At the ML-r2SCAN+rVV10 level, AuBaSc (P6<sub>3</sub>/mmc) shows a solar absorptivity of the opaque material of 45.5 %.
At the ML-r2SCAN level, NiTe<sub>5</sub>Zn<sub>4</sub> (P4/mmm) shows a solar absorptivity of the opaque material of 60.0 %.
According to ML-r2SCAN, AgInSn3 (C2/m) has a solar absorptivity of the opaque material of 20.8 %.
According to ML-r2SCAN, Ge<sub>4</sub>Pd<sub>5</sub>Sn<sub>15</sub>Zn<sub>6</sub> (Cmmm) has a solar absorptivity of the opaque material of 30.1 %.